Predictions of a model fitted to DFT for real and hypothetical materials (not calculations)

Within ML-r2SCAN+D3, amorphous Sb51Se38S11 (remark: a learned potential made the glass) is found to have a predicted gap without tail states of 1.3 eV.
amorphous Si0.94Sn0.06O1.15N0.567 was studied in ML-r2SCAN (remark: a learned potential made the glass), where its predicted gap with tail states equals 2.9 eV.